Approximate values from a learned model.

Crystal	Space group	Case	Theory	Remark	Result
Rb4TlSbCl12	I4_1/amd, #141	(101) slab, from the bulk band edges	ML-HSE06	-	ionization potential (IP) 7.25 eV
hafnium nitride/silicon(110) Schottky contact	-	-	ML-r2SCAN with HSE06 band edges	this method failed a lab check	Schottky barrier height for electrons 0.51 eV
K2HgSnS4	C2, #5	-	ML-r2SCAN+rVV10	-	m_h* 1.40 m_0
zirconium silicon sulfide/monolayer h-BN junction	-	-	ML-r2SCAN+rVV10	-	W_ad (unrelaxed) 0.28 J/m²
CaY2Sb2	P4/mbm, #127	(100) slab	an ML model of the study of adsorption in HSE06+D4 (starting from r2SCAN's structures)	-	HSE06-D4 adsorption energy of CO -2.48 eV
amorphous SiO2/HfO2 with a mixed-oxide dipole layer (50% Sr, 50% P)	-	-	ML-r2SCAN	a learned potential made the glass; this method failed a lab check; the HfO2 is largely crystalline	threshold voltage shift -0.680 V
LiBa4(LaO3)3	P2/c	-	ML-HSE06	-	estimated bandgap energy 4.01 eV
Ag2MgSiSe4	I-4, #82	-	ML-r2SCAN	without LO-TO splitting	highest Γ-point phonon frequency 397 cm^-1